Every entry in this file is a machine-learned estimate of what the listed functional would return, not a calculated or measured result. Some random noise has been added.

Here the interfacial dopant segregation energy for a single F interstitial placed at the Hf3Ge2 (U3Si2 type)-on-Si(001) interface (remark: an idealized interface) is given by estimated r2SCAN as -2.11 eV.
At the estimated r2SCAN level, the work of adhesion (energy per area to part the interface into relaxed surfaces, leaving the impurity where the energy is lower) for B-ended aluminium diboride-type NbB2(0001) covered first with S at 0.62 monolayer coverage and then with Be(0001) (remark: not checked against measurements) is about 0.8 J/m².
For the neutral complex binding energy for Na on the Ge sublattice as a nearest neighbour of substitutional Bi on the Si site in SiGe, ordered as zinc blende (the real alloy is random), the estimated HSE06 value is 2.5 eV.
For substitutional C at the plane of contact between NiSi2 and Ge(111) (remark: an idealized interface), the interface segregation energy at the estimated r2SCAN level of theory is 1.01 eV.
With the estimated r2SCAN functional, the dopant segregation energy (positive if the dopant prefers the semiconductor interior to every interface site) for Be at a site normally held by Si sitting between the Ni (fcc) film and the Si(001) surface (remark: an idealized interface) works out to -2.1 eV.
Estimated r2SCAN interfacial segregation energy for Hf on SiGe(001) with a single H interstitial at the interface (remark: an idealized interface): -1.3 eV.
Estimated HSE06 binding energy (separated minus paired, all defects neutral) for one Al atom in an interstitial position next to an extra H atom between lattice sites in orthorhombic Si2N2O: about 3.0 eV.
Within the estimated HSE06 approximation, the pairwise binding energy for C substituting for Zn immediately neighbouring a single As atom replacing Te in zinc-blende ZnTe (remark: all defects neutral) takes the value 2.00 eV.
The estimated r2SCAN functional places the best-site segregation energy (interface minus semiconductor interior) for substitutional S on the Si site located at the Si(110)/Hf4CuSi4 boundary (remark: an idealized interface) at about -3.26 eV.
Density functional theory with estimated HSE06 puts the neutral complex binding energy for interstitial B immediately neighbouring substitutional Ag in germanium at 2.4 eV.
If estimated r2SCAN is used for the NiAl(110)/Ta-ended CuAl2-type Ta2B(001) boundary decorated with 0.42 ML of N (remark: not checked against measurements), the resulting work of separation (relaxed, with the impurity staying on whichever surface gives the lower energy) is 1.5 J/m2.
As for Si with interstitial Mn sitting right next to a single W atom replacing Si (remark: all defects neutral), the pair binding energy with estimated HSE06 comes out at 1.98 eV.
For ErS on Si(111) with Ni at an interstitial site at the interface (remark: an idealized interface), the segregation energy (final minus initial energy as the dopant leaves the semiconductor interior for the best interface site) expected from estimated r2SCAN is -1.33 eV.
Our estimated HSE06 estimate of the pair stabilization energy (energy saved by combining two neutral defects into a neutral complex) for the Na_Ge substitutional defect and F substituting for Ge on neighbouring sites in SiGe, ordered as zinc blende (the real alloy is random) is about 3.0 eV.
Using estimated r2SCAN, we find that the segregation energy (dopant energy at the best interface site minus that inside the semiconductor) for the ScAs/Ge(111) interface with the S interstitial (remark: an idealized interface) is -1.9 eV.
